Task: estimate the ML-DFT-r2SCAN result for the SnSc/Al2O3 interface (remark: a learned potential made the glass).
Answer: unrelaxed work of adhesion 1.9 J/m²

Q: What does ML-r2SCAN+rVV10 with HSE06 band edges give for the BaMg2Sb2(0001) (P-3m1)/KMgH3(100) (Pm-3m) interface, fit 3?
A: The valence band offset Ev(BaMg2Sb2) − Ev(KMgH3) is 1.8 eV.

Task: estimate the ML-DFT-r2SCAN result for BaAuGa (Imm2).
Answer: estimated E_gap 0.0 eV

Q: What does ML-DFT-r2SCAN give for β-Ga2O3(-201) with a Rh2Si overlayer?
A: The interface energy is 1.3 J/m².

Q: What does ML-HSE06 with spin–orbit coupling give for a ZnMgS (18.75% Zn)/InGaP (25% In) heterostructure on GaSb(001) (remark: this method failed a lab check)?
A: The conduction band offset Ec(In0.25Ga0.75P) − Ec(Zn0.1875Mg0.8125S) is -0.6 eV.

Task: estimate the ML model of a dielectric-dependent hybrid with spin–orbit coupling result for a KTaO3/PbSnO3 heterostructure on LaScO3(001) (remark: this method failed a lab check).
Answer: valence band offset Ev(KTaO3) − Ev(PbSnO3) -0.5 eV

Task: estimate the ML-DFT-r2SCAN result for AgSbSeS (Pnma).
Answer: electronic part of the relative permittivity at the r²SCAN level 12

Task: estimate the ML-r2SCAN+rVV10 result for amorphous Sn64In21Zr15 oxide (remark: a learned potential made the glass).
Answer: energy of formation from the elements -2.0 eV atom⁻¹

Task: estimate the ML-DFT-r2SCAN result for amorphous SiO2/HfO2 with a mixed-oxide dipole layer (75% Ga, 25% Bi) (remark: a learned potential made the glass; this method failed a lab check; the HfO2 is largely crystalline).
Answer: threshold voltage shift -0.16 V

Task: estimate the ML-DFT-HSE06 result for the point defect La_{Hg} in Hg2CdBeS4 (I-42m) (remark: further charges may be stable).
Answer: (1+/0) defect level above the top of the valence band 1.7 eV

Task: estimate the ML-r2SCAN+rVV10 result for Sr3La4O9 (Cc).
Answer: bulk modulus B0 108 GPa

Task: estimate the ML-DFT-r2SCAN result for Bi in Ni at 750 K.
Answer: segregation free energy at grain boundaries (ΔF_seg) -1.1 eV

Task: estimate the ML-DFT-r2SCAN result for Y5CS4 (I4/m).
Answer: bulk modulus B0 100 GPa

Task: estimate the ML-r2SCAN with HSE06 band edges result for AlAs(001) with a TaIr overlayer (remark: this method failed a lab check).
Answer: ΦBn 0.8 eV

Q: What does ML-r2SCAN+rVV10 give for amorphous La45Al27Y28 oxynitride with 48% N (remark: a learned potential made the glass)?
A: The density is 5.3 g/cm^3.

Task: estimate the ML-r2SCAN with hybrid band edges result for a Nb0.9Al0.1O2.4 gate dielectric on 4H-SiC (remark: a learned potential made the glass; this method failed a lab check).
Answer: conduction band offset Ec(Nb0.9Al0.1O2.4) − Ec(4H-SiC) -0.2 eV